# ML estimates for materials that may not exist (not simulated directly)

With ML-r2SCAN+rVV10, we obtain for a BaNb<sub>4</sub>O<sub>6</sub>(001) [P4/mmm]/Cu<sub>15</sub>Si<sub>4</sub>(100) [I-43d] junction (remark: this method failed a lab check) a work of separation of 1.41 J/m². Calculations on a Co<sub>2</sub>MnSi(111) [Fm-3m]/cadmium cyanamide (11-20) [R-3m] junction with ML-r2SCAN+rVV10 (remark: this method failed a lab check) yield a work of separation of 1.99 J/m². With ML-r2SCAN+rVV10, we obtain for P4/mmm MnAl(001) on P4/mmm TiAl(110) (remark: this method failed a lab check) a work of separation of 3.60 J/m². Calculations on Fm-3m RbF(100) on P21/c As2Se3(010), fit 2 with ML-r2SCAN+rVV10 (remark: this method failed a lab check) yield a work of separation of 0.21 J/m².